Machine-learning estimates, not calculations

Crystal	Functional	Remark	Ideal work of separation [J/m2]
film of Ru4Si3 (001) on CoSn2 (101)	surrogate r2SCAN+rVV10	-	2.48
film of SmRh (100) on MgSc2S4 (100)	surrogate r2SCAN+rVV10	this method failed a lab check: work of separation	2.01
film of In (110) on TaRu (111)	surrogate r2SCAN+rVV10	-	3.2
film of Pt (110) on LaOF (001)	surrogate r2SCAN+rVV10	this method failed a lab check: work of separation	1.15
film of MoB2 (10-14) on TlSbTe2 (0001)	surrogate r2SCAN+rVV10	this method failed a lab check: work of separation	0.83
film of CuAu3 (100) on NiAl (110)	surrogate r2SCAN+rVV10	-	3.08
film of Sr (0001) on WB (001)	surrogate r2SCAN+rVV10	-	2.24
I4/mcm Fe2B(211) on F-43m ErAuSn(110)	surrogate r2SCAN+rVV10	this method failed a lab check: work of separation	2.74
film of PdF4 (010) on hexagonal GaN (10-10)	surrogate r2SCAN+rVV10	-	2.47
film of MnBi (10-10) on LaYO3 (001)	surrogate r2SCAN+rVV10	this method failed a lab check: work of separation	1.3
film of Hf (0001) on RbAu (110)	surrogate r2SCAN+rVV10	this method failed a lab check: work of separation	1.84
Pm-3m TiIr3(111) on P4/nmm SnO(001)	surrogate r2SCAN+rVV10	this method failed a lab check: work of separation	1.87